Surrogate-model predictions

We ran estimated r²SCAN+rVV10 on LaOS(201) (Cmce) on a ZnGa2O4(100) (Fd-3m) substrate and found that its work of separation is 1.9 J/m².
We ran estimated r²SCAN+rVV10 on SrO(100) (Fm-3m) on a K2MgH4(001) (I4/mmm) substrate and found that its work of separation is 0.3 J/m².
When Pd7Se2(10-1) (P21/c) on an YIr2(100) (Fd-3m) substrate is calculated with estimated r²SCAN+rVV10, the work of separation is 3.5 J/m².
When PaN(111) (Fm-3m) on a Cu3Au(111) (Pm-3m) substrate is calculated with estimated r²SCAN+rVV10, the work of separation is 3.4 J/m².
When Ir2Si(100) (Pnma) on a Zr3Te(110) (I-4) substrate is calculated with estimated r²SCAN+rVV10, the work of separation is 5.9 J/m².
We ran estimated r²SCAN+rVV10 on VH2(111) (Fm-3m) on an Au(111) (Fm-3m) substrate and found that its work of separation is 2.2 J/m².
When Fm-3m NdSb(100) on Fm-3m PaN(100) is calculated with estimated r²SCAN+rVV10, the work of separation is 1.3 J/m².
We ran estimated r²SCAN+rVV10 on Hf(10-11) (P63/mmc) on a Hf3Al3C5(0001) (P63/mmc) substrate and found that its work of separation is 3.8 J/m².
We ran estimated r²SCAN+rVV10 on CuAu3(111) (Pm-3m) on a BaZnO2(0001) (P3121) substrate (remark: this method failed a lab check: work of separation) and found that its work of separation is 0.9 J/m².
We ran estimated r²SCAN+rVV10 on NiSi(011) (Pnma) on a Sr4P2O(110) (I4/mmm) substrate (remark: this method failed a lab check: work of separation) and found that its work of separation is 1.2 J/m².
When Pt3Sn(111)/Nb2C(0001) is calculated with estimated r²SCAN+rVV10 (remark: this method has passed no lab check, and failed one on pairs that react), the work of separation is 4.8 J/m².
We ran estimated r²SCAN+rVV10 on Sr(0001) (P63/mmc) on a Sr2Sn(100) (Pnma) substrate (remark: this method failed a lab check: work of separation) and found that its work of separation is 0.7 J/m².
We ran estimated r²SCAN+rVV10 on K2HgO2(001) (I4/mmm) on a MgSe(100) (Fm-3m) substrate and found that its work of separation is 0.4 J/m².
When MgCu2(100) (Fd-3m) on a ScAs(100) (Fm-3m) substrate is calculated with estimated r²SCAN+rVV10, the work of separation is 1.6 J/m².
We ran estimated r²SCAN+rVV10 on Zr(0001)/IrO2(110) (remark: this method has passed no lab check, and failed one on pairs that react) and found that its work of separation is 6.1 J/m².
When TiN(001)/WSi2(101) is calculated with estimated r²SCAN+rVV10 (remark: this method has passed no lab check, and failed one on pairs that react), the work of separation is 1.8 J/m².
We ran estimated r²SCAN+rVV10 on P63/mmc CuAlO2(11-20) on Cmcm Ta3N5(001) and found that its work of separation is 1.6 J/m².
When Ag(001)/Sc-terminated ScB2(0001) is calculated with estimated r²SCAN+rVV10 (remark: this method has passed no lab check, and failed one on pairs that react), the work of separation is 2.8 J/m².
When TiSi2(021) (Cmcm) on a ZrCoBi(110) (F-43m) substrate is calculated with estimated r²SCAN+rVV10 (remark: this method failed a lab check: work of separation), the work of separation is 2.3 J/m².
When Cr(100) (Im-3m) on a LaYO3(001) (Pnma) substrate is calculated with estimated r²SCAN+rVV10 (remark: this method failed a lab check: work of separation), the work of separation is 1.6 J/m².
We ran estimated r²SCAN+rVV10 on Ba3MgNb2O9(10-12) (P-3m1) on a KZnF3(110) (Pm-3m) substrate and found that its work of separation is 2.2 J/m².
When P6/mmm ZrB2(11-20) on P4/mmm FePt(001) is calculated with estimated r²SCAN+rVV10, the work of separation is 4.4 J/m².
When ScPt3(100) (Pm-3m) on a Na(110) (Im-3m) substrate is calculated with estimated r²SCAN+rVV10, the work of separation is 2 J/m².
We ran estimated r²SCAN+rVV10 on Pt3Si(11-1) (C2/m) on a Ti2N(110) (P42/mnm) substrate and found that its work of separation is 5.4 J/m².